Estimated by a model fitted to DFT

With estimated r²SCAN+rVV10, we obtain for Fm-3m HfN(100) on C2/m TaAs2(10-1) an interfacial work of separation of 2.02 J m-2. With estimated r²SCAN+rVV10, we obtain for Ba<sub>2</sub>Bi<sub>2</sub>O<sub>5</sub>(10-1) deposited on yttrium disilicate (110) an interfacial work of separation of 0.86 J m-2. Calculations on LaNi<sub>2</sub>(110) deposited on copper germanium telluride (010) with estimated r²SCAN+rVV10 yield an interfacial work of separation of 2.39 J m-2. Calculations on I4/mcm Ta2Ni(110) on R-3m RbSmS2(10-14) with estimated r²SCAN+rVV10 (remark: this method failed a lab check: work of separation) yield an interfacial work of separation of 2.07 J m-2. With estimated r²SCAN+rVV10, we obtain for tantalum nitride (11-20) [P-6m2] deposited on chromium monoboride (021) an interfacial work of separation of 5.65 J m-2. With estimated r²SCAN+rVV10, we obtain for scandium monosulfide (100) deposited on zinc phosphide (001) (remark: this method failed a lab check: work of separation) an interfacial work of separation of 0.5 J m-2. Calculations on gold(001) on top of calcium zirconate (001) with estimated r²SCAN+rVV10 (remark: this method failed a lab check: a work of adhesion's change between two substrates) yield an interfacial work of separation of 0.94 J m-2. Calculations on dinickel silicide (100) deposited on cesium chloride (110) with estimated r²SCAN+rVV10 (remark: this method failed a lab check: work of separation) yield an interfacial work of separation of 0.72 J m-2. Calculations on Ta<sub>2</sub>Ni(110) deposited on phosphorus(010) with estimated r²SCAN+rVV10 (remark: this method failed a lab check: work of separation) yield an interfacial work of separation of 3.71 J m-2. With estimated r²SCAN+rVV10, we obtain for neodymium monotelluride (100) deposited on cubic hafnium oxide (111) (remark: this method failed a lab check: work of separation) an interfacial work of separation of 0.7 J m-2. With estimated r²SCAN+rVV10, we obtain for ruthenium diboride (100) deposited on Ru<sub>5</sub>Si<sub>3</sub>(110) an interfacial work of separation of 4.86 J m-2. Calculations on titanium monoxide (20-1) deposited on Ba<sub>2</sub>ZrO<sub>4</sub>(001) with estimated r²SCAN+rVV10 (remark: this method failed a lab check: work of separation) yield an interfacial work of separation of 1.33 J m-2. With estimated r²SCAN+rVV10, we obtain for platinum(111) on top of Si-terminated trivanadium silicide (111) (remark: this method has passed no lab check, and failed one on pairs that react) an interfacial work of separation of 4.97 J m-2. With estimated r²SCAN+rVV10, we obtain for Ti<sub>2</sub>AlC(0001) deposited on Co<sub>2</sub>MnAl(100) an interfacial work of separation of 4.64 J m-2. With estimated r²SCAN+rVV10, we obtain for aluminum(110) deposited on calcium titanate (100) (remark: this method failed a lab check: work of separation) an interfacial work of separation of 1.55 J m-2. With estimated r²SCAN+rVV10, we obtain for molybdenum diboride (10-14) deposited on strontium selenide (100) (remark: this method failed a lab check: work of separation) an interfacial work of separation of 0.91 J m-2. Calculations on hafnium dihydride (101) deposited on Ho<sub>2</sub>O<sub>2</sub>Se(0001) with estimated r²SCAN+rVV10 (remark: this method failed a lab check: work of separation) yield an interfacial work of separation of 1.42 J m-2. With estimated r²SCAN+rVV10, we obtain for MnIr(112) deposited on cadmium diphosphide (100) (remark: this method failed a lab check: work of separation) an interfacial work of separation of 2.13 J m-2. With estimated r²SCAN+rVV10, we obtain for cadmium bromide (0001) [4H polytype] deposited on lithium telluride (111) an interfacial work of separation of 0.23 J m-2. Calculations on indium(101) on top of ditantalum silicide (101) with estimated r²SCAN+rVV10 (remark: this method has passed no lab check, and failed one on pairs that react) yield an interfacial work of separation of 2.25 J m-2. With estimated r²SCAN+rVV10, we obtain for titanium hydride (101) deposited on calcium selenide (100) (remark: this method failed a lab check: work of separation) an interfacial work of separation of 0.54 J m-2. With estimated r²SCAN+rVV10, we obtain for magnesium(0001) on top of corundum-type indium oxide (01−12) (remark: this method failed a lab check: a work of adhesion's change between two substrates) an interfacial work of separation of 2.47 J m-2. With estimated r²SCAN+rVV10, we obtain for AgMg(110) on top of titanium nitride (110) (remark: this method has passed no lab check, and failed one on pairs that react) an interfacial work of separation of 2.18 J m-2. With estimated r²SCAN+rVV10, we obtain for Fd-3m TiW(100) [bcc (100)] on Pm-3m CoAl(110) an interfacial work of separation of 3.87 J m-2. With estimated r²SCAN+rVV10, we obtain for LaRu<sub>2</sub>(110) deposited on BaPd(010) an interfacial work of separation of 1.75 J m-2. With estimated r²SCAN+rVV10, we obtain for Ti<sub>3</sub>AlC(111) deposited on tetragonal molybdenum dioxide (100) an interfacial work of separation of 3.87 J m-2. With estimated r²SCAN+rVV10, we obtain for P63/mmc Ti3Al(10-10) on Fm-3m Li2O(111) (remark: this method failed a lab check: work of separation) an interfacial work of separation of 1.25 J m-2. Calculations on trivanadium silicide (111) deposited on iron rhodium (111) with estimated r²SCAN+rVV10 yield an interfacial work of separation of 4.48 J m-2. Calculations on GST124(0001) deposited on thallium(I) oxide (0001) with estimated r²SCAN+rVV10 yield an interfacial work of separation of 0.32 J m-2. Calculations on zinc orthostannate (010) [spinel (110)] deposited on iron diselenide (010) with estimated r²SCAN+rVV10 yield an interfacial work of separation of 1.13 J m-2. With estimated r²SCAN+rVV10, we obtain for FeAl<sub>3</sub>Si<sub>2</sub>(110) deposited on niobium diselenide (0001) an interfacial work of separation of 1.11 J m-2. Calculations on Pd<sub>4</sub>Se(110) deposited on palladium monogermanide (011) with estimated r²SCAN+rVV10 yield an interfacial work of separation of 3.37 J m-2.